# Surrogate-model predictions for real and hypothetical materials (not simulated directly)

We ran ML-DFT-r2SCAN on WPt4Ag7Zn9 (Pc) and found that its bulk modulus K is 138 GPa.